These calculated values have been blurred a little, so none is exact

Q: What does approximate HSE06 give for C on Ga's site next to C on N's site in wurtzite GaN?
A: The +1/0 ionization level above the VBM is 0.49 eV.

Q: What does approximate HSE06 give for the P_Si substitutional defect adjacent to the N_i defect in 4H-SiC?
A: The (+2/+1) level measured from the valence band maximum is 0.27 eV.